{"compound": "Sr2CuAsO", "space_group": "P21/m", "method": "ML-r²SCAN+rVV10", "band gap pressure coefficient [meV/GPa]": -1}
{"compound": "LiKS", "space_group": "Pnma", "method": "ML-r²SCAN+rVV10", "T_D derived from the average phonon frequency [K]": 401}